Machine-learning estimates, not calculations

ML-predicted r2SCAN run on 4H-SiC, Sc_C–V_C pair with charge +1 finished: rate-limiting migration barrier = 5.26 eV
ML-HSE06 run on anatase TiO2 (I41/amd), Sr on Ti's site next to interstitial H finished: binding energy (positive if they attract) (Fermi level at mid-gap) = 0.24 eV
ML-HSE06 run on B1 MgO, Al atom occupying a Mg site next to Cl on the O site (remark: shallow levels aren't counted) finished: E(+2/+1) − E_VBM = 6.15 eV
ML-HSE06 run on HfZrO4 (Pc), Ba on Zr's site next to Ti on Hf's site, an ordered alloy (remark: shallow levels aren't counted) finished: distance of the 0/-2 level below the conduction band = 3.9 eV
ML-predicted HSE06 run on argutite (GeO2), Na_Ge substitution paired with zirconium in place of one germanium atom finished: neutral complex dissociation energy = 0.35 eV
ML-predicted HSE06 run on polar orthorhombic HfO2 (Pca21), one W atom in place of a host Hf atom with Sc substituting for Hf as its nearest neighbour finished: binding energy (positive if they attract) (between neutral defects) = 3 eV
ML-HSE06 run on rutile SnO2 (P42/mnm), complex of a Si_Sn substitution and an extra, interstitial hydrogen atom finished: fixed-charge binding energy for Si_Sn(+1) + H_i(+1) → Si_Sn–H_i(+2) = 0.03 eV
ML-HSE06 run on β-Ga2O3, Mo on Ga's site next to Zr on Ga's site finished: binding energy when E_F lies at mid-gap = -0.3 eV
estimated HSE06 run on diamond, nearest-neighbour pair of Cl at a site normally held by C and a vacancy on the C sublattice finished: binding energy (positive if they attract) (Cl_C(+2) + v_C(-1) → Cl_C–v_C(+1)) = 9.03 eV
estimated HSE06 run on alpha-Al2O3, As replacing an Al atom next to an In_Al substitution finished: equilibrium binding energy at mid-gap = 0.11 eV
ML-HSE06 run on α-quartz SiO2, complex of one Na atom in an interstitial position and substitutional F on the O site at nearest-neighbour separation finished: binding energy of the complex formed via F_O(-1) + Na_i(-1) → F_O–Na_i(-2) = 0.1 eV
surrogate HSE06 run on bulk 2H-MoS2, Re substituting for Mo paired with a single W atom replacing Mo at nearest-neighbour distance (remark: shallow levels aren't counted) finished: +1/0 level, VBM-referenced = 0.98 eV
ML-predicted HSE06 run on germanium, one Cu atom in an interstitial position with the Cu interstitial as its nearest neighbour finished: charge-neutral pair binding energy = 0.05 eV
ML-predicted r2SCAN run on YF3, diffusing Ga interstitials with charge +1, orthorhombic finished: activation energy for migration = 0.88 eV
ML-predicted HSE06 run on crystalline InGaZnO4, with Ga and Zn ordered in rows, nearest-neighbor pair of Zn replacing a Ga atom and substitutional Nb on the In sublattice finished: binding energy (positive if they attract) (Nb_In(+2) + Zn_Ga(-1) → Nb_In–Zn_Ga(+1)) = 0.69 eV
ML-estimated HSE06 run on c-Si, Be on Si's site next to Ga on Si's site finished: complex binding energy for total charge -1 = 0.3 eV
estimated HSE06 run on wurtzite GaN (P63mc), complex of the S_N substitutional defect and Sb on the Ga sublattice at nearest-neighbour separation finished: fixed-charge binding energy (q = +1) = -0.67 eV
ML-estimated HSE06 run on SiGe (F-43m), interstitial Fe atoms in charge state +2, ordered zinc-blende finished: activation energy for migration = 0.73 eV
ML-predicted HSE06 run on cuprite Cu2O, C in place of one O atom paired with Cl in place of one O atom finished: stabilization energy of the pair in C_O(0) + Cl_O(+1) → C_O–Cl_O(+1) = 0.28 eV
ML-predicted r2SCAN run on fluorite-type CoSi2, Zr_Si with a neighbouring V_Si finished: hopping barrier for long-range diffusion = 2.13 eV
ML-predicted HSE06 run on GaP (F-43m), Ni on interstitial sites [+1], zinc-blende finished: migration energy = 0.5 eV
estimated HSE06 run on wurtzite ZnO (P63mc), As on the O sublattice with S at a site normally held by O as its nearest neighbour finished: complex binding energy, As_O(+3) + S_O(0) → As_O–S_O(+3) = 0.91 eV
estimated HSE06 run on cubic BN, La on B's site next to interstitial C finished: binding energy when E_F lies at the valence band's top = 0.62 eV
surrogate HSE06 run on zinc-blende InP (F-43m), 1NN complex of Hf substituting for In with the Be-on-In substitution finished: neutral binding energy = 1.64 eV